Estimates for ideal, clean interfaces

## cubic ScAl3(110)/L12 Ni3Si(110) stack
estimated r2SCAN+rVV10 results
ideal work of separation: 4.5 J/m2

## CsCl-type NdCd(111)/rhombohedral Al2O3(0001) stack
estimated r2SCAN+rVV10 results
remark: this method failed a lab check: work of separation
ideal work of separation: 2.18 J/m2

## tetragonal NbAs(101)/rhombohedral Y6WO12(11-20) stack
estimated r2SCAN+rVV10 results
remark: this method failed a lab check: work of separation
ideal work of separation: 1.3 J/m2

## NiAs-type RhTe(10-10)/hexagonal YB2(11-20) stack
estimated r2SCAN+rVV10 results
ideal work of separation: 2.33 J/m2

## P63/mmc Tc(0001) on Fm-3m Rh(100)
estimated r2SCAN+rVV10 results
ideal work of separation: 5.31 J/m2

## Fm-3m LiI(100) on P213 OsSi(100)
estimated r2SCAN+rVV10 results
ideal work of separation: 1 J/m2

## P21/m V2O5(001) on P-3m1 Pr2O2S(0001)
estimated r2SCAN+rVV10 results
ideal work of separation: 0.96 J/m2

## Bi2O3(−101)/Mg(0001) interface
estimated r2SCAN+rVV10 results
remark: this method failed a lab check: a work of adhesion's change between two substrates
ideal work of separation: 1.1 J/m2

## P6/mmm NbB2(10-11) on I4/mmm In(110)
estimated r2SCAN+rVV10 results
ideal work of separation: 1.59 J/m2

## CsCl-type PrCd(100)/hexagonal HfB2(0001) stack
estimated r2SCAN+rVV10 results
ideal work of separation: 3.94 J/m2

## Pm-3m NbRh3(100) on Pm-3m Na3OCl(100)
estimated r2SCAN+rVV10 results
remark: this method failed a lab check: work of separation
ideal work of separation: 2.04 J/m2

## Cmcm CsCuO(110) on I4/m CsAgO(101)
estimated r2SCAN+rVV10 results
ideal work of separation: 0.51 J/m2

## tetragonal Hf5Te4(100)/L12 VIr3(110) stack
estimated r2SCAN+rVV10 results
ideal work of separation: 3.37 J/m2

## monoclinic CoGe(110)/hexagonal Pt2Ge(10-10) stack
estimated r2SCAN+rVV10 results
ideal work of separation: 3.21 J/m2

## orthorhombic YSi(010)/orthorhombic MoO3(100) stack
estimated r2SCAN+rVV10 results
remark: this method failed a lab check: work of separation
ideal work of separation: 3.09 J/m2

## tetragonal ZrS(001)/tetragonal BaWO4(001) stack
estimated r2SCAN+rVV10 results
remark: this method failed a lab check: work of separation
ideal work of separation: 0.61 J/m2